Provenance: each value below was estimated by a machine-learned model emulating the named method, and none was calculated or measured. Some random noise has been added.

Property: relaxed work of separation; system: the Rh(001)/Al2O3(0001) (corundum structure) junction incorporating 10.2 atoms of B per square nanometre (remark: this method failed a lab check: a work of adhesion's change between two substrates); ML-r2SCAN+rVV10 value: 1.6 J/m².
For an interstitial Mn atom at the junction of Ir2Si and Si(110) (remark: an idealized interface), the energy of segregation (dopant at the optimal interface site minus dopant in the semiconductor) expected from ML-r2SCAN is about -2.2 eV.
The ML-HSE06 number for the pair dissociation energy (energy needed to split the neutral pair into isolated neutral defects) of an interstitial Cl atom next to an extra Ru atom between lattice sites in Ge (Fd-3m) is 0.64 eV.
Property: segregation energy per atom (most stable interface position minus a position inside the semiconductor); system: an interstitial B atom at the interface of Si(001) with an overlayer of amorphous Hf0.6Mg0.4O1.6 (remark: an idealized interface; a learned potential made the glass); ML-r2SCAN value: about -1.9 eV.
Using ML-r2SCAN, we find that the relaxed separation work for Ag(001) in contact with cubic perovskite-type SrMoO3(110) across an interface containing 0.38 ML of S (remark: not checked against measurements) is 0.7 J/m2.
The ML-r2SCAN data give the work of adhesion (energy per area to part the interface into relaxed surfaces, leaving the impurity where the energy is lower) for LiCl(110) (rock salt structure) coated with Pt(111), with 1.1e15 atoms/cm² of N at the boundary (remark: not checked against measurements) as 0.3 J/m2.
If you need the pair binding energy (neutral charge states, negative if unbound) for the first-neighbour pair formed by the Zn_Si substitutional defect and S substituting for C in 3C-SiC, ML-HSE06 gives 4.37 eV.
